Estimated by a model fitted to DFT

According to ML-predicted r2SCAN+rVV10, ZnWO4(110) (P2/c) on top of BaWO4(101) (I41/a) has a work of separation of 0.75 J/m². At the ML-predicted r2SCAN+rVV10 level, R-3m NaInSe2(01-12) on Fm-3m KI(110) shows a work of separation of 0.36 J/m². According to ML-predicted r2SCAN+rVV10, Al(100) (Fm-3m) on top of OsP2(101) (Pnnm) (remark: this method failed a lab check: work of separation) has a work of separation of 2.53 J/m². According to ML-predicted r2SCAN+rVV10, Cu(111) on HfN(110) (rock salt structure) (remark: this method has passed no lab check, and failed one on pairs that react) has a work of separation of 3.13 J/m². At the ML-predicted r2SCAN+rVV10 level, P6222 TaGe2(10-10) on P63/m Nb3S4(10-10) shows a work of separation of 2.42 J/m². According to ML-predicted r2SCAN+rVV10, Al(100) (Fm-3m) on top of SrNbO3(101) (Pnma) has a work of separation of 1.94 J/m². According to ML-predicted r2SCAN+rVV10, Fm-3m NiO(100) on P4/nmm PbBrF(001) has a work of separation of 0.48 J/m². At the ML-predicted r2SCAN+rVV10 level, CoSb3(110) (Im-3) on top of TmNiSb(110) (F-43m) shows a work of separation of 2.19 J/m². At the ML-predicted r2SCAN+rVV10 level, Pmc21 AlGaN2(110) [wurtzite (10-10)] on Pnma BaCu2Se2(001) shows a work of separation of 1.33 J/m². According to ML-predicted r2SCAN+rVV10, Pb(100) (Fm-3m) on top of Bi2Se3(0001) (R-3m) (remark: this method failed a lab check: work of separation) has a work of separation of 0.45 J/m². According to ML-predicted r2SCAN+rVV10, Fd-3m SrPd2(100) on P4/nmm BiOCl(001) (remark: this method failed a lab check: work of separation) has a work of separation of 0.81 J/m². According to ML-predicted r2SCAN+rVV10, Fddd TiGe2(010) on Fm-3m Al(111) has a work of separation of 2.03 J/m².